# Values estimated by a neural network for materials that may not exist (not simulated directly)

CaFe6Si6 (space group No. 71)
functional: ML-r2SCAN
predicted band gap: 0.00 eV

Mo2Se3S (space group No. 156), selenium-site iodine
functional: ML-r2SCAN+rVV10 with HSE06 band edges
remark: further charges may be stable
transition level above valence band (0/-1): 1.34 eV

amorphous La79Ni21
functional: ML-r2SCAN
remark: a learned potential made the glass
formation energy: -0.09 eV/atom

KAl3SnP4 (space group No. 186), phosphorus interstitial, growth conditions giving the lowest defect formation energy
functional: ML-r2SCAN+rVV10 with HSE06 band edges
remark: further charges may be stable
formation energy with Fermi level in mid gap: 2.51 eV

Y3Au/Al2O3 interface, interfacial oxygen 4.5 nm⁻²
functional: ML-r2SCAN
remark: a learned potential made the glass
unrelaxed work of separation: 3.46 J/m²

CuZn(110) on Y-ended YB2(11−21) (aluminium diboride structure)
functional: ML-r2SCAN+rVV10
remark: this method failed a lab check
work of separation: 2.27 J/m²

amorphous Ge15S7As78
functional: ML-r2SCAN+D3
remark: a learned potential made the glass
formation energy: 0.02 eV/atom

Mg2Zr3In2SbN9 (space group No. 8), interstitial hydrogen atom, growth conditions giving the lowest defect formation energy
functional: ML-r2SCAN with HSE06 band edges
remark: further charges may be stable
formation energy with Fermi level in mid gap: 0.31 eV

PtSb–ZnTe(110) interface
functional: ML-r2SCAN with HSE06 band edges
remark: this method failed a lab check
electron barrier: 1.31 eV

In2O3-La2O3-ZnO glass (38.7 mol% ZnO and 20.2 mol% La2O3, balance In2O3)
functional: ML-r2SCAN+rVV10
remark: a learned potential made the glass
formation energy: -2.22 eV/atom

CsRbGa2O4 (space group No. 61), T = 300 K
functional: ML-r2SCAN
isotopically pure lattice thermal conductivity: 1.04 W/(m K)

CsScP2Se6 (space group No. 149), (11-22) surface
functional: ML-r2SCAN+rVV10
surface energy: 0.32 J/m²

AgSbSe2 (space group No. 166), (01-15) surface
functional: ML-r2SCAN
surface energy: 0.26 J/m²

Cd3(AsO4)2 (space group No. 14), cadmium-site samarium
functional: ML-r2SCAN with HSE06 band edges
remark: further charges may be stable; 4f levels left out
transition level above valence band (+1/0): 3.49 eV

Rh5Cd3 (space group No. 65)
functional: ML-r2SCAN
energy of formation: -0.04 eV per atom

Ru(0001) on HfSi2(101) (C49 structure)
functional: ML-r2SCAN+rVV10
remark: this method failed a lab check
work of separation: 4.41 J/m²

Ba4Li2ZnSn2Te9 (space group No. 7)
functional: ML-r2SCAN and r2SCAN+rVV10
electronic permittivity: 7.40

Ca3SiO4Br2 (space group No. 2)
functional: ML-r2SCAN+rVV10
bulk modulus: 53 GPa

cubic RuAl(110) on top of cubic Ge(111), lattice match 2
functional: ML-r2SCAN+rVV10 with HSE06 band edges
remark: this method failed a lab check
electron barrier: 0.63 eV

IrPtCu2 (space group No. 166), (0001) surface
functional: ML-RPBE
adsorption energy of O by RPBE: 1.40 eV

Be on O-terminated diamond(001)
functional: ML-r2SCAN
interface energy: -5.20 J/m²

AuAl2–β-Ga2O3(001) interface
functional: ML-r2SCAN
interface energy: -1.72 J/m²

junction between GaAs0.6875P0.3125 and In0.25Al0.375Ga0.375As0.375P0.625 on ZnS0.0625Se0.8125Te0.125(110)
functional: ML-HSE06 with spin–orbit coupling
remark: this method failed a lab check
electron barrier from the first layer into the second: 0.27 eV

Be4ZrN4 (space group No. 13), zirconium-site nickel
functional: ML-DD-RSH-CAM
remark: further charges may be stable
transition level above valence band (0/-1): 0.75 eV

orthorhombic PtGe(101) on top of orthorhombic Sr2Si(100), lattice match 3
functional: ML-r2SCAN+rVV10 with HSE06 band edges
remark: this method failed a lab check
electron barrier: 0.38 eV

junction between GaAs0.1875P0.8125 and AlAs on Al0.75Ga0.25Sb(001)
functional: ML-HSE06 with spin–orbit coupling
remark: this method failed a lab check
electron barrier from the first layer into the second: 0.42 eV

ScVO4 (space group No. 141), scandium-site chromium
functional: ML-r2SCAN with HSE06 band edges
remark: further charges may be stable
transition level above valence band (0/-1): 3.78 eV

Mn2Te3 (space group No. 166)
functional: ML-r2SCAN+rVV10
shear modulus: 15.9 GPa

Y2O3-Ga2O3-Al2O3 glass (32 mol% Ga2O3 and 11 mol% Al2O3, balance Y2O3)
functional: ML-r2SCAN+rVV10
remark: a learned potential made the glass
Young's modulus: 112 GPa

FeCo4Zn2 (space group No. 65), Fe–Co antisite pair, charge: 0
functional: ML-r2SCAN
energy to exchange two nearby atoms: -0.04 eV

C17H17BrO3 (space group No. 2)
functional: ML-r2SCAN+rVV10, without spin-orbit coupling, averaged at 300 K, over all directions
mean hole mass: 10.5 mₑ

(Tc,Yb)Ox-inserted amorphous SiO2/HfO2 (inserted cations: 75% Tc, 25% Yb)
functional: ML-r2SCAN
remark: a learned potential made the glass; this method failed a lab check; the HfO2 is largely crystalline
threshold shift: -0.191 V